Estimates for ideal, clean interfaces

monoclinic BiSe₂(100)/cubic BaZrO₃(110) | ML-predicted r2SCAN+rVV10 | work of separation 1.18 J/m2
monoclinic TaTe₂(201̄)/cubic CoSi₂(111) | ML-predicted r2SCAN+rVV10 | work of separation 0.67 J/m2
cubic TiN(100)/orthorhombic Ni₃B(010) | ML-predicted r2SCAN+rVV10 | work of separation 3.01 J/m2
Fm-3m Al(100) on P6/mmm SrPd5(0001) | ML-predicted r2SCAN+rVV10 | work of separation 4.65 J/m2
Pm-3m CoAl(100) on Pnma GaO2H(100) | ML-predicted r2SCAN+rVV10 (remark: this method failed a lab check: work of separation) | work of separation 1.44 J/m2
I4/mcm Hf2Ge(211) on P63/mmc WS2(0001) | ML-predicted r2SCAN+rVV10 (remark: this method failed a lab check: work of separation) | work of separation 0.82 J/m2
cubic BaSnO₃(100)/orthorhombic FeP₂(101) | ML-predicted r2SCAN+rVV10 | work of separation 1.62 J/m2
rhombohedral Ni₃S₂(213̄1)/t-ZrO₂(101) | ML-predicted r2SCAN+rVV10 (remark: this method failed a lab check: work of separation) | work of separation 0.42 J/m2